Surrogate-model predictions

Compound & Functional & Remark & Work of separation W$_{sep}$ [J/m^2] \\
\hline
Pm-3n Nb3Ge(110) on P3121 GeO2(10-11) & ML-r2SCAN+rVV10 & this method failed a lab check: work of separation & 3.23 \\
AgGaTe$_2$(110) on CuFeO$_2$(01$\bar{1}$2) & ML-r2SCAN+rVV10 & - & 0.72 \\
Pnma PtSi(101) on Cmcm TaB(111) & ML-r2SCAN+rVV10 & - & 3.58 \\
Pm-3n Nb3Ge(111) on Fm-3m Na2Se(111) & ML-r2SCAN+rVV10 & this method failed a lab check: work of separation & 0.95 \\